Output of a DFT surrogate for possibly hypothetical materials

According to ML-DFT (r2SCAN), Ru in the Al matrix (T = 550 K) has a free energy of segregation to grain boundaries of -0.48 eV. According to ML-DFT (r2SCAN), O in Mo at 600 K has a free energy of segregation to grain boundaries of -2.68 eV. According to ML-DFT (r2SCAN), Ga in the W matrix (T = 700 K) has a free energy of segregation to grain boundaries of -0.99 eV. At the ML-DFT (r2SCAN) level, Zr in Pt at 900 K shows a free energy of segregation to grain boundaries of -0.14 eV.